## Na2Al6ZnS11 (P3)
ML-HSE06 results
estimated band gap in the presence of spin-orbit coupling: 4.11 eV

## K7PS2 (No. 63)
ML-HSE06+D3 results
estimated band gap in the presence of spin-orbit coupling: 1.37 eV